Estimated by a model fitted to DFT

ML-r2SCAN+rVV10 gives the cubic ZrO₂(111)/monazite NdPO₄(001) interface an ideal work of separation of 1.39 J m-2. ML-r2SCAN+rVV10 gives the orthorhombic V₆Si₅(010)/tetragonal Sr₄As₂O(001) interface (remark: this method failed a lab check: work of separation) an ideal work of separation of 1.06 J m-2. ML-r2SCAN+rVV10 predicts that the hexagonal Ru(101̄0)/chalcopyrite MgGeP₂(001) interface (remark: this method failed a lab check: work of separation) has an ideal work of separation of 3.3 J m-2. ML-r2SCAN+rVV10 predicts that Cmcm ScGe2(010) on R-3m RbHoS2(11-20) (remark: this method failed a lab check: work of separation) has an ideal work of separation of 0.95 J m-2. ML-r2SCAN+rVV10 gives Sr(111) on NiSi2(111) (fluorite structure) (remark: this method has passed no lab check, and failed one on pairs that react) an ideal work of separation of 2.03 J m-2. ML-r2SCAN+rVV10 predicts that the bcc Cs(100)/half-Heusler TmNiSb(110) interface (remark: this method failed a lab check: work of separation) has an ideal work of separation of 0.8 J m-2. ML-r2SCAN+rVV10 predicts that the cubic TmAu(110)/trigonal AlPO₄(101̄0) interface (remark: this method failed a lab check: work of separation) has an ideal work of separation of 1.68 J m-2. ML-r2SCAN+rVV10 predicts that C2/m Nb6C5(11-1) on P63/mmc Tm(0001) has an ideal work of separation of 3.71 J m-2. ML-r2SCAN+rVV10 gives the hexagonal YCu₅(101̄0)/rhombohedral BaGeF₆(112̄0) interface (remark: this method failed a lab check: work of separation) an ideal work of separation of 0.73 J m-2. ML-r2SCAN+rVV10 predicts that P63/mmc AuSn(10-10) on F-43m BeTe(100) (remark: this method failed a lab check: work of separation) has an ideal work of separation of 0.89 J m-2. ML-r2SCAN+rVV10 predicts that the cubic FeCo(110)/cubic Sc₂O₃(110) interface (remark: this method failed a lab check: work of separation) has an ideal work of separation of 1.26 J m-2. ML-r2SCAN+rVV10 gives the tetragonal InBi(001)/cubic TiW(100) [bcc (100)] interface an ideal work of separation of 2.5 J m-2. ML-r2SCAN+rVV10 gives the fcc Co(110)/rhombohedral NaInSe₂(101̄4) interface (remark: this method failed a lab check: work of separation) an ideal work of separation of 1.68 J m-2. ML-r2SCAN+rVV10 predicts that the hexagonal MoTe₂(0001)/cubic PbS(111) interface has an ideal work of separation of 0.27 J m-2. ML-r2SCAN+rVV10 predicts that P-6m2 WN(0001) on Im-3m Na(100) has an ideal work of separation of 2.8 J m-2. ML-r2SCAN+rVV10 predicts that the L21 Co₂FeAl(110)/monoclinic Al₂O₃(100) interface (remark: this method failed a lab check: work of separation) has an ideal work of separation of 0.57 J m-2.